These calculated values have been blurred a little, so none is exact.

Next is a GaGeTe/WSi$_2$N$_4$ van der Waals heterostructure (remark: this method failed a lab check: barrier for holes), where approximate r²SCAN+rVV10 with HSE06 band edges puts the valence-band offset (WSi$_2$N$_4$ minus GaGeTe) at about -0.65 eV.
The entry for Al for Si in plane 2 (site 2, with 4 Si as neighbours) at a contact of amorphous Ti0.33Si0.67 on Si, sample 4 records the approximate HSE06 (VASP, unrelaxed, k points: 2) ΔΦ$_{Bn}$ as 0.79 eV.
At the approximate HSE level, the E$_{seg}$ (relative to bulk InP) for Ge replacing Al or In at the interface of In$_{0.5}$Al$_{0.5}$As grown on InP(001) (1.43×10¹⁴ per cm²) is about -0.10 eV.
We consider the scandium–tantalum complex (Sc$_\text{Hf}$–Ta$_\text{Hf}$) in ordered Hf$_{0.5}$Zr$_{0.5}$O$_2$ (Pc, an ordered alloy), for which the approximate HSE E$_{CBM}$ - E(0/-1) is 0.80 eV.
With the approximate HSE functional, the E(+3/+2) - E$_{VBM}$ for the tantalum–nitrogen complex (Ta$_\text{Hf}$–N$_\text{i}$) in baddeleyite-type hafnium dioxide (remark: Ta_Hf–N_i can rearrange into a lower defect) works out to about 1.9 eV.
The approximate r²SCAN result for the metastable E(0/-1) - E$_{VBM}$ of the fluorine–fluorine complex (F$_\text{i}$–F$_\text{i}$) in 4H-carborundum (P6$_3$mc) is about 1.50 eV.
